Q: What does ML-r²SCAN+rVV10 give for Sr10Bi4O3 (I4/mmm)?
A: The colour CIELAB (L*) is 54.5.